ML-DFT (r2SCAN) predicts that lead sulphite (PbSO3) (Pnma) (remark: without LO-TO splitting) has a top zone-centre optical mode of 1012 cm⁻¹.
ML-DFT (r2SCAN) predicts that BeSiPON3 (P21/m) (remark: without LO-TO splitting) has a top zone-centre optical mode of 1184 cm⁻¹.
ML-r2SCAN+rVV10 predicts that Ba3Th3Sb8MoAt3Au6 (Pmm2) (remark: without LO-TO splitting) has a top zone-centre optical mode of 188 cm⁻¹.
ML-DFT (r2SCAN) gives PbFCl (Pnma) (remark: without LO-TO splitting) a top zone-centre optical mode of 304 cm⁻¹.
ML-DFT (r2SCAN) predicts that WMoTe2S2 (Pmc2_1) (remark: without LO-TO splitting) has a top zone-centre optical mode of 426 cm⁻¹.
ML-DFT (r2SCAN) gives Zr2O(SbO4)2 (C2/m) (remark: without LO-TO splitting) a top zone-centre optical mode of 869 cm⁻¹.
ML-DFT (r2SCAN) gives Rh2PtSn2 (Cmc2_1) (remark: without LO-TO splitting) a top zone-centre optical mode of 218 cm⁻¹.
ML-DFT (r2SCAN) predicts that Cd2Te2H12C9O10 (P2_1) (remark: without LO-TO splitting) has a top zone-centre optical mode of 3622 cm⁻¹.
ML-DFT (r2SCAN) gives CaGa2O6 (P-31m) (remark: without LO-TO splitting) a top zone-centre optical mode of 797 cm⁻¹.
ML-DFT (r2SCAN) predicts that Ca2VO4Br (Pbcm) (remark: without LO-TO splitting) has a top zone-centre optical mode of 919 cm⁻¹.
ML-hybrid DFT (HSE06) gives Ac2MoO6 (P212121) (remark: without LO-TO splitting) a top zone-centre optical mode of 846 cm⁻¹.
ML-DFT (r2SCAN) predicts that KNa2Sc2TiSe6 (P-1) (remark: without LO-TO splitting) has a top zone-centre optical mode of 272 cm⁻¹.